Rough figures, taken from calculations and perturbed at random.

The approximate HSE number for the transition level above valence band (-1/-2) of the point defect V_Si in 4H-silicon carbide (remark: v_Si can rearrange into a lower defect) is about 1.96 eV.
Question: For the In4Sn3O12(001)/KNdS2(0001) heterojunction (remark: 4f levels left out), what is the valence offset (film less substrate) in approximate r2SCAN+rVV10 with HSE06 band edges? Answer: about -2.49 eV.
We consider C on N's site next to Sc on Ga's site in wurtzite GaN (P63mc), for which the approximate r²SCAN lowest energy found relative to the nearest pair (charge -1, 4.54 Å apart) is -0.40 eV.
Modelling the GaSe/BiI3 vdW heterojunction (remark: this method failed a lab check: barrier for holes) with approximate r2SCAN+rVV10 with HSE06 band edges, one finds that the hole barrier from the lower sheet into the upper is -0.52 eV.
Based on approximate r2SCAN+rVV10 with HSE06 band edges, the electron barrier from the lower sheet into the upper for the ZrNCl/PtSe2 vdW heterojunction is estimated at -0.7 eV.
Property: top of the highest hop in which the guest moves; system: diffusion of Mo-site Ni via Mo vacancies in molybdenum (Mo) (#229, bcc); approximate r²SCAN value: 0.7 eV.
The approximate HSE number for the metastable transition level below conduction band (-1/-2) of the (La_Hf + N_O) complex in ferroelectric orthorhombic hafnia is about 4.3 eV.
The entry for the LaOCl/PbBi2Te4 vdW heterojunction (remark: this method failed a lab check: barrier for holes) records the approximate r2SCAN+rVV10 with HSE06 band edges hole barrier from the lower sheet into the upper as about 3.35 eV.
The approximate HSE migration barrier (in all three dimensions) for Cr migration by the interstitial mechanism in ZnSe (F-43m, zinc-blende, charge +1, unpaired electrons: 5) is 0.47 eV.
The table lists the approximate HSE transition level below conduction band (+2/+1) for the (N_O + V_O) complex in cubic scandia as 4.02 eV.
Based on approximate r2SCAN+rVV10 with HSE06 band edges, the valence offset (film less substrate) for the rhombohedral InSe(0001)/CeO2(111) heterojunction is estimated at about 1.88 eV.
Property: shift of the electron barrier; system: a substitutional phosphorus dopant at the a-Ti0.50(Si,Ge)0.50-on-Si0.5Ge0.5 contact (wide sample 4, atomic layer 4, Si site 1, neighbouring atoms: 2 Ge and 2 Si); approximate r2SCAN (Ansatz, on VASP's structure) value: -0.18 eV.
With the approximate r²SCAN functional, the migration barrier (in all three dimensions) for Cu hopping between interstitial positions in silicon carbide (SiC) (#216, 3C, q=+1) works out to 1.5 eV.
The binding energy (positive if they attract) (between neutral defects) obtained with approximate HSE for the (Al_Y + Ge_Y) complex in C-type yttria is 1.51 eV.
If you need the electron barrier from the first layer into the second for the junction between AlAs0.875Sb0.125 and Al0.5625Ga0.4375As (substrate: GaAs(001)), approximate HSE06 with spin–orbit coupling gives about 0.40 eV.
Q: What is the approximate HSE partition energy (inside AlN less inside GaN) for Be substituting for Al or Ga at the AlN/GaN(0001) interface (2.85×10¹⁴ per cm²)? A: about -0.10 eV.
Our approximate HSE estimate of the binding energy (positive if they attract) (between neutral defects) for the (Al_Zn + Mg_Zn) complex in IGZO (InGaZnO4) (#10, an ordered alloy) is -0.05 eV.
For Mg on Hf's site next to N on O's site in monoclinic HfO2 (P21/c) (remark: the host may rearrange around Mg_Hf–N_O(+5); Mg_Hf–N_O(+5) may not be converged; Mg_Hf–N_O(+3) has rearranged away from the named sites), approximate PBE0 gives the transition level above valence band (+5/+3) as 0.45 eV.
